lithium indium fluoride LiInF4 (Cmc2_1) / ML-DFT (r2SCAN) / CBM effective mass 0.63 m_e
potassium magnesium zirconium selenide K2MgZr2Se6 (C2/m) / ML-r2SCAN+rVV10 / CBM effective mass 0.87 m_e
strontium magnesium hydride Sr2MgH6 (Cm) / ML-DFT (r2SCAN) / CBM effective mass 0.74 m_e
NaCu4(AsO4)3 (C2/c) / ML-DFT (r2SCAN) / CBM effective mass 11.8 m_e
Ba6Zr3Ag6S5O10 (P-1) / ML-DFT (r2SCAN) / CBM effective mass 0.51 m_e
aluminium oxyhydroxide (Pnma) / ML-DFT (r2SCAN) / CBM effective mass 0.41 m_e
Ba2Y5BWO14 (P2_1/m) / ML-DFT (r2SCAN) / CBM effective mass 4.3 m_e
beryllium titanium nitride Be4TiN4 (I4/m) / ML-r2SCAN, without spin-orbit coupling, over all directions / CBM effective mass 0.69 m_e
rubidium cerium uranium sulfide Rb4Ce3US8 (R-3m) / ML-r2SCAN+rVV10 / CBM effective mass 0.73 m_e
sodium beryllium tin arsenide Na2BeSnAs2 (P3m1) / ML-DFT (r2SCAN) / CBM effective mass 0.39 m_e
aluminum thallium tin oxide Al6Tl2SnO12 (C2/m) / ML-r2SCAN+rVV10 / CBM effective mass 0.88 m_e
Mo2(PO4)3 (P-1) / ML-r2SCAN+U / CBM effective mass 12.7 m_e
cesium sodium phosphide CsNa2P11 (P2_1) / ML-DFT (r2SCAN) / CBM effective mass 1.48 m_e
C20H32SrPa4O6Te2 (P-1) / ML-r2SCAN+rVV10 / CBM effective mass 36 m_e
cesium barium titanium sulfide Cs2BaTiS5 (P2_1) / ML-DFT (r2SCAN) / CBM effective mass 3.2 m_e
C26H30Cl12O8 (P-1) / ML-r2SCAN+rVV10 / CBM effective mass 10.4 m_e
lithium iron vanadium oxide LiFeV4O12 (P1) / ML-r2SCAN+U / CBM effective mass 9.8 m_e
calcium magnesium tungsten nitride Ca2MgWN4 (Pmn2_1) / ML-DFT (r2SCAN) / CBM effective mass 1.62 m_e
cesium chromium chloride Cs3CrCl7 (P4/mbm) / ML-r2SCAN+U+rVV10 / CBM effective mass 7.4 m_e
silver lithium protactinium sulfide AgLi2PaS4 (P2/m) / ML-DFT (r2SCAN) / CBM effective mass 6.3 m_e
YbSiF7 (P2_1) / ML-DFT (r2SCAN) / CBM effective mass 38 m_e
strontium calcium fluoride SrCa26F54 (Fm-3m) / ML-DFT (r2SCAN) / CBM effective mass 0.65 m_e
C26H20FeAs10O4S2 (P-1) / ML-r2SCAN+rVV10 / CBM effective mass 5.1 m_e
Ga2Si2O7 (C2/c), carriers: electrons / ML-HSE06 with spin-orbit coupling where it matters, over all directions / CBM effective mass 0.42 m_e